Machine-learning estimates, not calculations

cubic Li3Sb (100) with an orthorhombic YGe (111) overlayer / estimated r2SCAN+rVV10 (remark: this method failed a lab check: work of separation) / work of separation 1.25 J/m²
orthorhombic RuSb2 (010) with a zinc-blende AlSb (110) overlayer / estimated r2SCAN+rVV10 / work of separation 1.38 J/m²
rhombohedral Sb2Te2Se (0001) with a ferroelectric orthorhombic ZrO2 (100) overlayer / estimated r2SCAN+rVV10 / work of separation 0.32 J/m²
I4/mmm Pa(101) on I4/mcm RbN3(001) / estimated r2SCAN+rVV10 (remark: this method failed a lab check: work of separation) / work of separation 2.74 J/m²